According to ML-r²SCAN, the amorphous HfSiO4/crystalline TcC interface (remark: a learned potential made the glass; this method failed a lab check) has an effective work function of 4.6 eV.